Estimates, from a fitted model

# ML-estimated refractive index; ML-estimated volume per atom [Å³]; ML-estimated melting temperature [kelvin]
H8PtBr6N2: 1.98 16.48 459
K2LiGaF6: 1.42 12.69 1119
Ca3Al0.6Fe1.4H12O12: 1.71 8.67 844
Ba2SiS3F2: 1.96 22.6 1402
Rb2MgTe2O8: 1.74 15.27 1345
CsPtCl3: 1.84 29.5 724
Si0.85Ge0.15O2: 1.57 12.74 1352
FH4NiPO4·H2O: 1.53 9.04 645